In place of calculations or measurements, all entries below give a machine-learned model's estimate of what the named method would yield. Some random noise has been added.

The separation energy per unit area (after relaxation, impurity kept on the side that minimizes the energy) obtained with estimated r²SCAN+rVV10 for Ir(111) on tetragonal zirconia-structured HfO2(101) with F at a dose of 1.1e15 cm^-2 where the two meet (remark: this method failed a lab check: a work of adhesion's change between two substrates) is 2.3 J m-2.
Result for the nitrogen–oxygen complex (N_O–O_i) in ZrSiO4 (I41/amd), estimated HSE06 level, pairing energy (neutral defects, energy cost of separating the pair): 2.0 eV.
Density functional theory with estimated r2SCAN puts the interfacial segregation energy (energy at the preferred interface site, taking the semiconductor interior as zero) for Al on a host lattice site at the junction of CoSi and Ge(001) (remark: an idealized interface) at -0.8 eV.
For the binding energy E_b for neutral pair from neutral constituents (energy cost of separating the pair) of the (S_O + P_Cu) complex in cuprite Cu₂O, estimated HSE06 yields 0.8 eV.
The association energy (neutral pair from neutral constituents, positive if bound) obtained with estimated HSE06 for the manganese-iron pair (Mn_Ge–Fe_i) in α-Ge is 2.15 eV.
This section concerns the Vac_Zn-Feᵢ complex in Ga1 In1 O4 Zn1 (#10, an ordered alloy), whose binding energy (positive if they attract) (between neutral defects) in estimated HSE06 is about 6.4 eV.
In this work, the interface segregation energy for a substitutional Sb atom at an interface site in the IrO2/Si(110) stack (remark: an idealized interface) at the estimated r2SCAN level is -0.9 eV.
In estimated HSE06, the Eb for neutral defects (positive = bound) associated with Sb on Ge's site next to interstitial Sc in zinc-blende SiGe (F-43m, an ordered alloy) is 0.55 eV.
